Output of a DFT surrogate (not calculations).

Calculations on C13H22TeAs2 (P-1) with ML-r²SCAN+rVV10 yield a hole DOS mass m_dh of 8.4 m₀.
With ML-r²SCAN+U+rVV10, we obtain for Ni(CO3)(O2) (P1) a hole DOS mass m_dh of 13.5 m₀.
With ML-r²SCAN+rVV10, we obtain for SrCa5Sb4 (C2/m) a hole DOS mass m_dh of 0.63 m₀.
With ML-r2SCAN, we obtain for Ac2H4Po (R-3m) a hole DOS mass m_dh of 2.29 m₀.